Estimates, from a fitted model

Table. ML-estimated Debye temperature [K].
CaAg$_{0.2}$Cu$_{0.8}$Bi is 213
Ge$_{3}$P$_{14}$ is 331
SiNi4P3 is 441
CePtGe3 is 254
AuPbYb is 159
Rb9As22 is 147
TaGePt is 253
CuIr$_{2}$Te$_{3.82}$S$_{0.18}$ is 159
Ta5Se4 is 252
CaCu1.11Ag0.75P2 is 310
Co$_{3}$La (space group Pm$\bar{3}$m) is 221
Mo$_{3}$Y$_{2}$Ge$_{4}$ is 387
NaTeH$_{12}$O$_{4}$ is 267
SmMn$_{2}$Si$_{1.71}$Ge$_{0.29}$ (space group I4/mmm) is 426
Fe4 Ge12 Tm1 is 390
Sc$_{2}$HgS$_{4}$ is 255
Bi3RuSe5 (space group P63/mcm) is 152
RbYbF4 is 278
RbBaSb is 143
Sn$_{2}$Ag$_{2}$Eu is 166
Ag$_{3}$Ho$_{2}$KTe$_{5}$ is 170
Gd$_{0.57}$Y$_{0.43}$Ni$_{3}$ is 328
YCu4Sb8 is 228
MgLa$_{3.2}$Ga$_{0.8}$ is 176